Estimated by a model fitted to DFT

{"formula": "Fm-3m Th(111) on R-3m Pt3Te4(0001)", "xc": "surrogate r2SCAN+rVV10", "work of separation [J/m^2]": 1.88}
{"formula": "MgO2H2(0001) (P-3m1)/BeTe(111)A (F-43m) junction", "xc": "surrogate r2SCAN+rVV10", "work of separation [J/m^2]": 0.32}
{"formula": "TaB2(10-12) (P6/mmm)/MgSiAs2(101) (I-42d) junction", "xc": "surrogate r2SCAN+rVV10", "remark": "this method failed a lab check: work of separation", "work of separation [J/m^2]": 2.46}
{"formula": "MoO2(010) (P2_1/c)/MoP(0001) (P-6m2) junction", "xc": "surrogate r2SCAN+rVV10", "work of separation [J/m^2]": 3.64}
{"formula": "Sn(110) (I4_1/amd)/SrIn2P2(0001) (P6_3/mmc) junction", "xc": "surrogate r2SCAN+rVV10", "remark": "this method failed a lab check: work of separation", "work of separation [J/m^2]": 1.5}
{"formula": "Im-3m V(100) on Pm-3m Cu3Au(100)", "xc": "surrogate r2SCAN+rVV10", "work of separation [J/m^2]": 3.48}
{"formula": "Ac(100) (Fm-3m)/Ca4Al6O13(100) (I-43m) junction", "xc": "surrogate r2SCAN+rVV10", "remark": "this method failed a lab check: work of separation", "work of separation [J/m^2]": 1.44}
{"formula": "IrSi(010) (Pnma)/Cr2AlC(10-10) (P6_3/mmc) junction", "xc": "surrogate r2SCAN+rVV10", "work of separation [J/m^2]": 2.51}
{"formula": "MnIr(101) (P4/mmm)/Ta3B2(111) (P4/mbm) junction", "xc": "surrogate r2SCAN+rVV10", "work of separation [J/m^2]": 4.64}
{"formula": "NiTe2(0001) (P-3m1)/Ag2MoO4(111) (Fd-3m) junction", "xc": "surrogate r2SCAN+rVV10", "remark": "this method failed a lab check: work of separation", "work of separation [J/m^2]": 0.58}
{"formula": "Ti2O(10-10) (P-3m1)/V2AlC(0001) (P6_3/mmc) junction", "xc": "surrogate r2SCAN+rVV10", "work of separation [J/m^2]": 5.32}
{"formula": "interface between TiAl(101) and WSi2(001) (molybdenum disilicide type)", "xc": "surrogate r2SCAN+rVV10", "remark": "this method has passed no lab check, and failed one on pairs that react", "work of separation [J/m^2]": 3.61}